A fitted model's guesses for real and hypothetical materials

Within ML-PBEsol+U, trigonal Sr3NiGe2O8 (P-3m1, #164) is found to have an ε(0) of 18.0.
Within ML-r2SCAN, triclinic MgBiO(PO4) (P-1, #2) is found to have an ε(0) of 12.0.
BaMg2Sb2 (P43212) was studied in ML-r2SCAN and r2SCAN+rVV10, where its ε(0) equals 15.3.
Within ML-r2SCAN, hexagonal Sr7Cl2F12 (P-6, #174) is found to have an ε(0) of 9.0.
Within ML-r2SCAN, CdZrO3 (R3c) is found to have an ε(0) of 26.4.
tetragonal ZnScGaO4 (P4_122, #91) was studied in ML-r2SCAN, where its ε(0) equals 13.3.
GaPO4 (F-43m) was studied in ML-r2SCAN, where its ε(0) equals 4.48.
monoclinic Zn2Ta2O7 (C2/c, #15) was studied in ML-r2SCAN, where its ε(0) equals 11.0.
Within ML-r2SCAN+U and HSE06, trigonal ordered LuCu3In1.5Ga0.5O6 (P-31m, #162) is found to have an ε(0) of 9.0.
monoclinic CaSc2FeO6 (P2_1/c, #14) was studied in ML-r2SCAN+U and HSE06, where its ε(0) equals 24.3.
orthorhombic Pb2PdF6 (Pca2_1, #29) was studied in ML-r2SCAN, where its ε(0) equals 21.3.
Within ML-r2SCAN, CoHC5O4 (C2/m) is found to have an ε(0) of 5.69.